At the ML-r²SCAN+rVV10 level, trigonal K₃SrCd₂Cl₉ [P-3m1, no. 164] shows an electron band mass of 0.43 m_0.
At the ML model of the bands' velocities (r²SCAN, with PBEsol's spin-orbit correction) level, tetragonal Ba₃Fe₃TeIr₃O₇ [P-4m2, no. 115] shows a r2SCAN plasma frequency of 2.00 eV.
According to ML-r²SCAN+rVV10, Ir(001) on HfSiO4(100) (zircon structure) (remark: this method failed a lab check) has an interfacial cleavage energy of 1.31 J m-2.
According to ML-DFT (r2SCAN), the (110) surface of La4Rh3 [I-43d] has a surface energy per unit area of 0.87 J m-2.
At the ML-DFT (r2SCAN) level, orthorhombic Al₂GeO₄(OH)₂ [Pna2₁, no. 33] shows a hole effective mass of 5.7 m_0.
According to ML-r²SCAN+rVV10 with HSE06 band edges, a dysprosium-on-sodium antisite defect in rhombohedral NaDyS₂ [R-3m, no. 166] (growth conditions giving the lowest defect formation energy) (remark: further charges may be stable) has an E_form (EF at midgap) of -1.95 eV.
According to ML-DFT (r2SCAN), tetragonal Mg₂Mn₅P₃ [P4mm, no. 99] has a bulk modulus K of 71 GPa.
According to ML-DFT (r2SCAN), tetragonal Ta₂AlSn₉Pd₇Au₁₂ [P-4m2, no. 115] has a predicted E_gap of 0.00 eV.
According to ML-DFT (r2SCAN), NaCuS [P63/mmc] has a G-modulus of 30.5 GPa.
At the ML-r²SCAN+rVV10 with HSE06 band edges level, I-42d CuBS₂(103) contacted by P6/mmm NdGa₂(0001) (remark: this method failed a lab check; 4f levels left out) shows an n-type Schottky barrier height of 1.11 eV.
According to ML-r²SCAN+rVV10, amorphous Mg20Se50S30 (remark: a learned potential made the glass) has a gravimetric density of 3.46 g/cm³.
According to ML-r²SCAN+rVV10, tetragonal Li₄Al₂SbS₂I₃ [P-4m2, no. 115] has a predicted E_gap of 1.89 eV.
At the ML-r²SCAN with HSE06's shift level, amorphous S₄₇Te₃₄Ge₁₉ (remark: a learned potential made the glass; this method failed a lab check) shows a predicted band gap energy by the Tauc method of 1.08 eV.
At the ML-DFT (r2SCAN) level, hexagonal LiTl₅Ga₃ [P6₃/mcm, no. 193] shows a G-modulus of 6.6 GPa.
At the ML-DFT (r2SCAN) level, orthorhombic Ca₅Ru₂Te₂ [Cmce, no. 64] shows an enthalpy of formation of -0.77 eV per atom.
At the ML-DD-r²SCANH with spin-orbit coupling level, rhombohedral CrInGaCo₂Te₄Se₂ [R-3, no. 148] shows a predicted E_gap of 0.62 eV.
At the ML-hybrid DFT (HSE06) level, the (012) surface of monoclinic SrYMgTaO₆ [Pc, no. 7] (from the bulk band edges) shows an ionization potential (IP) of 7.45 eV.
According to ML-DFT (LDA), the (100) surface of TiNiGe [F-43m] has an ionization potential (IP) of 4.06 eV.
According to ML-DFT (r2SCAN), orthorhombic Ba₄Li₄In₄C₃S₉ [Cmcm, no. 63] has a predicted E_gap of 1.29 eV.
According to an ML model of a learned potential, amorphous Al₂O₃-MgO (molar ratio 47.1:52.9) has a specific mass of 2.87 g/cm³.
At the ML-r²SCAN on a learned potential's paths level, interstitial germanium (Geᵢ) diffusion in tetragonal PbZr₂GeO₈ [I-42m, no. 121] (ion charge: 2, path: the easiest) shows a migration energy of 1.21 eV.
According to ML-DFT (r2SCAN), the (110) surface of cubic HfNbOs₂ [Fm-3m, no. 225] has a surface energy per unit area of 2.09 J m-2.
According to ML-r²SCAN+rVV10 with HSE06 band edges, the TaN(110)/ML ZrS₂ junction (remark: this method failed a lab check) has an n-type Schottky barrier height of 0.40 eV.
At the ML-r²SCAN+rVV10 level, W(110) on TiSi2(001) (C54 structure) (remark: this method failed a lab check) shows an interfacial cleavage energy of 4.81 J m-2.
According to ML-r²SCAN+rVV10, Pca2₁ PtGeSe(010) on Pnma Cr₃C₂(001) (remark: this method failed a lab check) has a work of separation (WoS) of 2.70 J m-2.
According to ML-DFT (r2SCAN), the Co₃Ru/a-HfSiO₄ interface, interfacial oxygen 4.5 nm⁻² (remark: a learned potential made the glass; this method failed a lab check) has an effective work function (EWF) of 5.25 eV.
According to ML-DFT (r2SCAN), LaInO3 [R-3c] has a static εr of 31.6.
According to ML-HSE06 + SOC, the Ga₀.₅In₀.₅As/Al₀.₆₈₇₅In₀.₃₁₂₅As interface on a (001) In₀.₅₆₂₅Al₀.₄₃₇₅P substrate (remark: this method failed a lab check) has a conduction band offset Ec(In₀.₃₁₂₅Al₀.₆₈₇₅As) − Ec(In₀.₅Ga₀.₅As) of 0.69 eV.
At the ML-r²SCAN+rVV10 level, orthorhombic Ba₂SiS₄ [Pnma, no. 62] shows a Tr(κL)/3 of the isotopically pure material at room temperature (BTE, r2SCAN functional) of 0.56 W/mK.
According to ML-r²SCAN+rVV10 with HSE06 band edges, Fm-3m K₂PdCl₆(111) contacted by I4₁/amd Sn(100) (remark: this method failed a lab check) has an n-type Schottky barrier height of 0.42 eV.
According to ML-DFT (r2SCAN), the crystalline Ti₃MoC₄/a-ZrO₂ interface (remark: a learned potential made the glass; this method failed a lab check) has an effective work function (EWF) of 4.20 eV.
At the ML-DFT (r2SCAN) level, the Sc₃RuC₄/Si(111) metal-semiconductor junction shows an interface energy E_int of 0.26 J m-2.